This document contains no calculations or measurements, only machine-learned estimates of what each named method would give. Some random noise has been added.

When the Cr(110)/ZnO(10-10) (wurtzite structure) junction incorporating 8.0 magnesium atoms per square nanometre (remark: this method failed a lab check: a work of adhesion's change between two substrates) is treated with ML-estimated r2SCAN+rVV10, the work of separation (relaxed separated slabs minus the joined interface, per unit area, with the impurity on its preferred side) is 2.3 J/m2.
For the complex formed by interstitial Na and Ta substituting for Hf (Na_{i}–Ta_{Hf}) in ordered Hf0.5Zr0.5O2 (Pc, modeled as an ordered alloy), the complex binding energy for neutral pair from neutral constituents (positive if bound) at the ML-estimated DFT-HSE06 level of theory is about 0.7 eV.
According to ML-estimated DFT-r2SCAN, the interface segregation energy for substitutional indium located at the Si(001)/Re2P boundary (remark: an idealized interface) equals -1.89 eV.
Next is one tellurium atom in place of a host Si atom at the plane of contact between Ta2C and Si(001) (remark: an idealized interface), where ML-estimated DFT-r2SCAN puts the segregation energy (energy change on moving the dopant from inside the semiconductor to its most stable interface site) at -1.40 eV.
ML-estimated DFT-r2SCAN | the Co(0001)-on-Si2N2O(110) (sinoite structure) interface carrying 9.2 atoms/nm² of chlorine (remark: not checked against measurements) | impurity-modified work of separation | 0.29 J/m2
Turning to Zn-site Nb next to Zn-site P in zinc telluride, the ML-estimated DFT-HSE06 binding energy Eb for neutral pair from neutral constituents (positive if bound) amounts to 1.43 eV.
When the Li_i–Sr_Si pair in zinc-blende SiGe (modeled as an ordered alloy) is treated with ML-estimated DFT-HSE06, the binding energy (neutral defects, positive = bound) is 1.9 eV.
The ML-estimated DFT-HSE06 result for the association energy for neutral pair from neutral constituents (energy released on pairing) of a Co–Ta defect pair (Co<sub>Si</sub>–Ta<sub>Ge</sub>) in zincblende GeSi (No. 216, alloy in an ordered configuration) is 2.7 eV.
Here the total association energy (energy released when the vacancy and all dopants come together, all species neutral) for a vacancy with two Si and two In on neighbouring lattice sites in Ge is given by ML-estimated DFT-HSE06 as about 1.94 eV.
Here the binding energy (positive if they attract) (between neutral defects) for a vacancy of La next to W on Al's site in rhombohedral LaAlO3 (R-3c) is given by ML-estimated DFT-HSE06 as 2.5 eV.
In the ML-estimated DFT-HSE06 description of Cl on O's site next to N on O's site in HfSiO4 (I41/amd), the binding energy of the complex (neutral defects, > 0 is attractive) is 4.9 eV.
Here the solute segregation energy (energy with the dopant at its preferred interface site less that with it in the semiconductor) for an interstitial aluminum atom at the interface that Si(110) forms with HfN (remark: an idealized interface) is given by ML-estimated DFT-r2SCAN as -2.3 eV.
The ML-estimated DFT-HSE06 value of the association energy (neutral pair from neutral constituents, > 0 is attractive) for the oxygen-tungsten pair (Oᵢ–W_Ge) in Ge is 1.3 eV.
Property: relaxed film-substrate work of separation; system: the interface between Nb(110) and LaOCl(001) (matlockite structure) containing carbon impurities at 5.9e14 cm⁻² (remark: not checked against measurements); ML-estimated DFT-r2SCAN value: about 0.2 J/m2.
The table lists the ML-estimated DFT-HSE06 association energy for neutral defects (energy cost of separating the pair) for As on Sb's site next to Se on Sb's site in zinc-blende GaSb (F-43m) as about 0.5 eV.
The binding energy (positive if they attract) (between neutral defects) obtained with ML-estimated DFT-HSE06 for the Cr-F pair (Crᵢ–F_O) in anatase (TiO₂) is 0.0 eV.
The predicted work of adhesion (energy per area to part the interface into relaxed surfaces, leaving the impurity where the energy is lower) for TiN(001) on N-terminated Ta2N(-12-11) (ε-Fe2N structure) with sulfur impurities at 6.9e14 cm⁻² where the two meet (remark: this method has passed no lab check, and failed one on pairs that react), using ML-estimated r2SCAN+rVV10, is 1.1 J/m2.
